formula & symmetry & method & spin-splitting parameter α of the conduction band [eV Å] \\
\hline
ReBrCl3 & Pbca, no. 61 & ML-r2SCAN+SOC & 0.0000 \\
HgTl6Nb8S2O28 & C2/m, no. 12 & ML-r2SCAN+SOC & 0.0000 \\